# Values estimated by a neural network for materials that may not exist (not first-principles results)

[ML-r²SCAN] ZrRh in Pnma: hyperbolic bandwidth = 0.00 eV
[ML-r²SCAN] tetragonal Rh9Sc2Si in P4/mmm: elastic tensor component C12 = 182 GPa
[ML-r²SCAN+rVV10] monoclinic ordered Ba0.2Ca0.8Te in C2/m: predicted Eg (with SOC) = 1.6 eV
[ML-r²SCAN] tetragonal Ga6LaSn in P4/mmm: unscreened Drude plasma energy = 5.8 eV
[ML-r²SCAN+rVV10] orthorhombic BaCa2Cl8Sn in Pmmm: energy offset between the first and second valence bands = 1.23 eV
[ML-r²SCAN shifted to the HSE06 gap] tetragonal ordered ZnGe0.5Si0.5As2 in I-4: direct optical absorption onset E_onset at 1 μm⁻¹ = 1.7 eV
[ML-r²SCAN+rVV10] Ta2TeS6 in R3: atomization energy per atom = 4.9 eV/atom
[ML-r²SCAN] cubic Au7Sc in Fm-3m: predicted Eg (with SOC) = 0.0 eV